{"compound": "Cu0.45Zr0.22Y0.2B0.13 glass", "method": "ML-r²SCAN", "remark": "a learned potential made the glass; the modulus is about 15% above a fully relaxed glass's", "elastic modulus [GPa]": 70}
{"compound": "AgCuCdSnSe4", "space_group": "I-4", "method": "ML-HSE06+D3", "ΔH_f [eV atom⁻¹]": -0.40}
{"compound": "SrLaPtAu2", "space_group": "C2/m", "system": "(010) surface", "method": "an ML model of the study of adsorption in HSE06 (starting from r²SCAN's structures)", "H adsorption energy (HSE06) [eV]": -0.40}
{"compound": "Fm-3m NiO(100)/P-3m1 BaMg2Sb2(0001)", "method": "ML-r²SCAN+rVV10 with HSE06 band edges", "ΔE_v (film relative to the substrate) [eV]": -1.75}